Predictions of a model fitted to DFT for real and hypothetical materials (not first-principles results)

ML-DFT-HSE06 gives a-Si$_{0.89}$Al$_{0.11}$O$_{1.439}$N$_{0.337}$ (remark: a learned potential made the glass) a predicted gap with tail states of 5.09 eV.

ML-DFT-HSE06 gives a-Ge$_{25}$S$_{52}$Sb$_{23}$ (remark: a learned potential made the glass) a predicted gap without tail states of 2.17 eV.

ML-DFT-HSE06 predicts that a-La$_{0.5}$Si$_{0.28}$Al$_{0.22}$O$_{0.872}$N$_{0.512}$ (remark: a learned potential made the glass) has a predicted gap with tail states of 3.79 eV.

ML-DFT-HSE06 predicts that amorphous 34.2Al$_{2}$O$_{3}$-41.6MgO-24.2SiO$_{2}$ (mol%) (remark: a learned potential made the glass) has a predicted gap with tail states of 5.11 eV.

ML-DFT-HSE06 gives amorphous 71.8SiO$_{2}$-19.2Ta$_{2}$O$_{5}$-9La$_{2}$O$_{3}$ (mol%) (remark: a learned potential made the glass) a predicted gap with tail states of 5.25 eV.

ML-DFT-HSE06 predicts that amorphous Ga20As7Te59S14 (remark: a learned potential made the glass) has a predicted gap without tail states of 1.40 eV.

ML-DFT-r2SCAN gives a-Ga$_{0.56}$Ge$_{0.44}$O$_{1.294}$N$_{0.284}$ (remark: a learned potential made the glass) a predicted gap with tail states of 2.72 eV.

ML-DFT-HSE06 predicts that amorphous 87GeO$_{2}$-13SrO (mol%) (remark: a learned potential made the glass) has a predicted gap with tail states of 4.52 eV.

ML-DFT-HSE06 predicts that a-Ge$_{11}$Sb$_{5}$S$_{84}$ (remark: a learned potential made the glass) has a predicted gap without tail states of 2.91 eV.

ML-DFT-HSE06 predicts that amorphous Ta58Si35Al7 oxynitride with 32% N (remark: a learned potential made the glass) has a predicted gap with tail states of 3.31 eV.

ML-DFT-r2SCAN gives a-Sc$_{0.63}$Si$_{0.37}$O$_{1.332}$N$_{0.235}$ (remark: a learned potential made the glass) a predicted gap with tail states of 3.44 eV.

ML-DFT-HSE06 predicts that a-Ge$_{26}$Sb$_{12}$Te$_{25}$Se$_{37}$ (remark: a learned potential made the glass) has a predicted gap without tail states of 1.65 eV.

ML-DFT-HSE06 gives amorphous 81.7SiO$_{2}$-13.6Ta$_{2}$O$_{5}$-4.7Y$_{2}$O$_{3}$ (mol%) (remark: a learned potential made the glass) a predicted gap with tail states of 5.24 eV.

ML-DFT-HSE06 predicts that amorphous Si91Al9 oxynitride with 30% N (remark: a learned potential made the glass) has a predicted gap with tail states of 4.85 eV.

ML-DFT-HSE06 gives a-Sb$_{35}$Si$_{8}$S$_{44}$Se$_{13}$ (remark: a learned potential made the glass) a predicted gap without tail states of 2.28 eV.

ML-DFT-HSE06 gives a-Sb$_{16}$As$_{11}$Ag$_{6}$Se$_{67}$ (remark: a learned potential made the glass) a predicted gap without tail states of 1.64 eV.